Approximate values from a learned model for materials that may not exist (not first-principles results)

Q: What does ML-DFT (r2SCAN) give for BAlO3 (Pna21)?
A: The maximum shear piezoelectric response d_shear is 4.2 pC/N.

Q: What does ML-r2SCAN shifted to the HSE06 gap give for WMg₂O₅ (C2/c)?
A: The 589 nm birefringence is 0.109.